Estimates for ideal, clean interfaces

I4/mmm In(110) on I4/mmm WSi2(110) | surrogate r²SCAN+rVV10 | separation work 1.76 J/m2
Bi(0001)/SrIn2P2(10-10) interface | surrogate r²SCAN+rVV10 (remark: this method failed a lab check: work of separation) | separation work 0.4 J/m2
P-3m1 Ni2In3(01-11) on Fm-3m Co2FeAl(100) | surrogate r²SCAN+rVV10 | separation work 2.84 J/m2
R-3 MgPSe3(0001) on I-42m Cu2CdGeTe4(103) | surrogate r²SCAN+rVV10 | separation work 0.19 J/m2
P63/mmc Tm(0001) on Fm-3m Pt(111) | surrogate r²SCAN+rVV10 | separation work 5.47 J/m2
Al(111) bonded to V-terminated SrVO3(001) | surrogate r²SCAN+rVV10 (remark: this method has passed no lab check, and failed one on pairs that react) | ideal work of separation (W_sep) 1.5 J/m2
KSmS2(0001)/La2O2Te(101) interface | surrogate r²SCAN+rVV10 | separation work 0.95 J/m2
SrNb4O6(001)/hexagonal NbN(10-10) interface | surrogate r²SCAN+rVV10 | separation work 2.11 J/m2
Ti(10-10)/Pt(100) interface | surrogate r²SCAN+rVV10 | separation work 6.47 J/m2
ScSb(100)/LaCd(100) interface | surrogate r²SCAN+rVV10 | separation work 1.56 J/m2
Fm-3m PaAs(100) on P63/mcm Zr5Si3(10-10) | surrogate r²SCAN+rVV10 | separation work 2.83 J/m2
YSb(100)/Cu3Sn(001) interface | surrogate r²SCAN+rVV10 | separation work 1.13 J/m2
Ta2Se(001)/Ag2ZnSnS4(001) interface | surrogate r²SCAN+rVV10 (remark: this method failed a lab check: work of separation) | separation work 0.45 J/m2
Ta2Si(101)/PbZrO3(100) interface | surrogate r²SCAN+rVV10 (remark: this method failed a lab check: work of separation) | separation work 1.42 J/m2
Sr3Sn2O7(100)/AuBr(001) interface | surrogate r²SCAN+rVV10 | separation work 0.34 J/m2
TiRe(110)/TaNi2(110) interface | surrogate r²SCAN+rVV10 | separation work 5.22 J/m2